Surrogate-model predictions

ML-predicted r2SCAN+rVV10 run on Fddd TiSi2(010) on P-3m1 HfS2(0001) (remark: this method failed a lab check: work of separation) finished: work of separation = 0.54 J m-2
ML-predicted r2SCAN+rVV10 run on Ta2AlC(0001) [P63/mmc] on a LaGa2(0001) [P6/mmm] substrate finished: work of separation = 3.93 J m-2
ML-predicted r2SCAN+rVV10 run on chromium nitride (100) [Fm-3m] on a CZTSe(001) [I-4] substrate finished: work of separation = 1.07 J m-2
ML-predicted r2SCAN+rVV10 run on aluminum arsenide (110) [F-43m] on a copper(I) sulfide (101) [P43212] substrate finished: work of separation = 0.88 J m-2
ML-predicted r2SCAN+rVV10 run on R-3c PrAlO3(11-20) on Pm-3m K3OI(110) finished: work of separation = 0.36 J m-2
ML-predicted r2SCAN+rVV10 run on palladium(001) bonded to boron nitride (0001) (layered boron nitride structure) (remark: this method failed its lab check) finished: work of separation = 0.6 J m-2
ML-predicted r2SCAN+rVV10 run on Al3Sc(111) on SrSnO3(001) (orthorhombic perovskite structure) (remark: this method failed a lab check: a work of adhesion's change between two substrates) finished: work of separation = 3.09 J m-2
ML-predicted r2SCAN+rVV10 run on Fm-3m Ir(110) on Pm-3m ScPt3(100) finished: work of separation = 4.69 J m-2